amorphous 34.8Ta2O5–48.5BaO–16.7Al2O3 (mol%) | ML-r2SCAN+rVV10 (remark: a learned potential made the glass) | formation energy: -3.22 eV/atom
amorphous Fe85Si15 oxide | ML-r2SCAN+rVV10 (remark: a learned potential made the glass) | formation energy: -2.22 eV/atom
amorphous 47.3GeO2–42.9SiO2–9.9Al2O3 (mol%) | ML-r2SCAN+rVV10 (remark: a learned potential made the glass) | formation energy: -2.43 eV/atom
amorphous 71HfO2–29ZnO (mol%) | ML-r2SCAN+rVV10 (remark: a learned potential made the glass) | formation energy: -3.26 eV/atom
amorphous Ge35Ga26S39 | ML-r2SCAN+rVV10 (remark: a learned potential made the glass) | formation energy: -0.31 eV/atom
a-Hf0.57Sr0.24Al0.19O0.903N0.508 | ML-r2SCAN+rVV10 (remark: a learned potential made the glass) | formation energy: -2.78 eV/atom
a-As18Se76Te6 | ML-r2SCAN+rVV10 (remark: a learned potential made the glass) | formation energy: 0.05 eV/atom
amorphous Zr39Ti31Hf30 oxide | ML-r2SCAN+rVV10 (remark: a learned potential made the glass) | formation energy: -3.58 eV/atom
amorphous Ga20Se69Te11 | ML-r2SCAN+rVV10 (remark: a learned potential made the glass) | formation energy: -0.23 eV/atom
a-Si0.58Al0.3B0.12O0.551N0.826 | ML-r2SCAN+rVV10 (remark: a learned potential made the glass) | formation energy: -1.79 eV/atom
amorphous Al68Ti32 oxynitride with 20% N | ML-r2SCAN+rVV10 (remark: a learned potential made the glass) | formation energy: -2.85 eV/atom
a-Sb4Se78Te18 | ML-r2SCAN+rVV10 (remark: a learned potential made the glass) | formation energy: 0.09 eV/atom
amorphous 78GeO2–15TiO2–7SiO2 (mol%) | ML-r2SCAN+rVV10 (remark: a learned potential made the glass) | formation energy: -2.02 eV/atom
Mo66B12Ta14Co8 amorphous alloy | ML-r2SCAN meta-GGA (remark: a learned potential made the glass) | formation energy: 0.15 eV/atom
amorphous Ge28Sn41Se31 | ML-r2SCAN+rVV10 (remark: a learned potential made the glass) | formation energy: -0.06 eV/atom
amorphous 37.2Ta2O5–33.6Sc2O3–23SiO2–6.2K2O (mol%) | ML-r2SCAN+rVV10 (remark: a learned potential made the glass) | formation energy: -3.29 eV/atom
a-Ga17In6Se62Te15 | ML-r2SCAN+rVV10 (remark: a learned potential made the glass) | formation energy: -0.29 eV/atom
amorphous 40.8Ta2O5–32.4TiO2–26.8WO3 (mol%) | ML-r2SCAN+rVV10 (remark: a learned potential made the glass) | formation energy: -2.91 eV/atom
a-Ge46Sb24Te30 | ML-r2SCAN+rVV10 (remark: a learned potential made the glass) | formation energy: 0.11 eV/atom
a-Ga33Se67 | ML-r2SCAN+rVV10 (remark: a learned potential made the glass) | formation energy: -0.46 eV/atom
amorphous C58Si32N10 at 2.572 g/cm³ | ML-r2SCAN+rVV10 (remark: a learned potential made the glass) | formation energy: 0.24 eV/atom
a-Te0.74B0.16P0.1O1.662N0.205 | ML-r2SCAN+rVV10 (remark: a learned potential made the glass) | formation energy: -1.33 eV/atom
amorphous 57B2O3–43Al2O3 (mol%) | ML-r2SCAN+rVV10 (remark: a learned potential made the glass) | formation energy: -2.80 eV/atom
amorphous Ti86Al14 oxide | ML-r2SCAN+rVV10 (remark: a learned potential made the glass) | formation energy: -3.29 eV/atom
a-As33Si9Te58 | ML-r2SCAN+rVV10 (remark: a learned potential made the glass) | formation energy: 0.08 eV/atom
amorphous Zr68Ta17Y15 oxide | ML-r2SCAN+rVV10 (remark: a learned potential made the glass) | formation energy: -3.59 eV/atom
amorphous Si22Te48Se30 | ML-r2SCAN+rVV10 (remark: a learned potential made the glass) | formation energy: -0.12 eV/atom
amorphous 81SnO2–19MgO (mol%) | ML-r2SCAN+rVV10 (remark: a learned potential made the glass) | formation energy: -1.91 eV/atom
amorphous N47Si26Al21La6 oxide | ML-r2SCAN+rVV10 (remark: a learned potential made the glass) | formation energy: -2.27 eV/atom
a-Al0.35Si0.34Y0.31O1.409N0.174 | ML-r2SCAN+rVV10 (remark: a learned potential made the glass) | formation energy: -3.12 eV/atom
amorphous Sn88Ca12 oxide | ML-r2SCAN+rVV10 (remark: a learned potential made the glass) | formation energy: -1.87 eV/atom
amorphous 74ZrO2–18SiO2–8HfO2 (mol%) | ML-r2SCAN+rVV10 (remark: a learned potential made the glass) | formation energy: -3.54 eV/atom